Compound; Space group; Method; Remark; Result
Ti2MnGe2; P4/mbm, no. 127; ML-DFT (r2SCAN); -; estimated band gap 0.0 eV
amorphous (SnO2)0.457(Ga2O3)0.198(GeO2)0.309(Bi2O3)0.037; -; ML-r²SCAN+rVV10; a learned potential made the glass; density 5.8 g/cm³
Mg0.375Cd0.0625Zn0.5625O/Al0.5Ga0.5N heterojunction (substrate: In0.25Ga0.75N(0001)); -; ML-HSE06 + spin-orbit coupling; this method failed a lab check; hole barrier from the first layer into the second -0.1 eV
TiTl on an a-ZrO2 substrate, with 4.5 O/nm² at the interface; -; ML-DFT (r2SCAN); "a learned potential made the glass; this method failed a lab check"; effective work function 3.8 eV
Nb3AgO8; C2/c, no. 15; ML-DFT (r2SCAN); -; mean linear thermal expansion at 300 K 6 ppm/K
GaN(11−20) (wurtzite type)/CuAu(101) interface; -; ML-r²SCAN+rVV10; this method failed a lab check; work of separation 1.6 J/m²
CrO2(110) [P42/mnm]/ThOS(001) [P4/nmm] interface; -; ML-r²SCAN+rVV10 with HSE06 band edges; this method failed a lab check; electron barrier 1.3 eV
Na2Ni2Se5; C2/c, no. 15; ML-r²SCAN+rVV10; -; formation energy -0.6 eV per atom
amorphous B0.47Si0.38Y0.15O0.793N0.598; -; ML-DFT (r2SCAN); a learned potential made the glass; static dielectric constant 7.4
1T-TaS2–monolayer PtTe2 interface; -; ML-r²SCAN+rVV10 with HSE06 band edges; this method failed a lab check; electron barrier 0.8 eV
amorphous Ti0.57Ca0.43O0.628N0.628; -; ML-DFT (r2SCAN); a learned potential made the glass; static dielectric constant 22
Cs2RbLu3UBi3Te9; C2/m, no. 12; ML-hybrid DFT (HSE06); -; estimated band gap 1.0 eV